These calculated values have been blurred a little, so none is exact

{"compound": "monoclinic hafnium oxide", "space_group": "P21/c", "system": "Nb_Hf-N_i pair", "method": "approximate HSE", "remark": "Nb_Hf–N_i can rearrange into a lower defect", "(+4/+3) defect level above the top of the valence band [eV]": 1.06}